Approximate values: calculated results with some random noise added.

For magnesium replacing gallium adjacent to nitrogen replacing oxygen in beta-gallia (C2/m), approximate HSE06 gives the binding energy (positive if they attract) (between neutral defects) as about 1.3 eV.
In the case of V_Pt-mediated Ni_Pt diffusion in fcc platinum (Fm-3m), the activation energy of diffusion from approximate r²SCAN is 1.85 eV.
For lanthanum replacing zirconium in zircon-type ZrSiO4, the transition level below conduction band (+1/0) expected from approximate HSE06 is about 6.5 eV.
The entry for V_Ru-mediated Ta_Ru diffusion in hcp elemental ruthenium (P6_3/mmc) records the approximate r²SCAN activation energy of diffusion as 5.56 eV.
For Sb_P at the In0.5Al0.5P/In0.5Ga0.5P(001) interface (2D concentration of 1.55×10¹⁴ atoms per cm²), the approximate r²SCAN segregation energy (from the interior of In0.5Al0.5P) is about -0.17 eV.
The migration barrier (in all three dimensions) obtained with approximate HSE06 for Br migration by the interstitial mechanism in CaF2 (Fm-3m, fluorite-type, charge +1) is about 1.28 eV.
